Estimates for ideal, clean interfaces

[surrogate r²SCAN+rVV10] Zn₃Mo₂O₉(001) deposited on hexagonal CdSe(11-20): work of separation = 0.7 J m⁻²